According to ML-r²SCAN, Rh3Ni3Ta2 [Cmmm] has an estimated bandgap of 0.00 eV.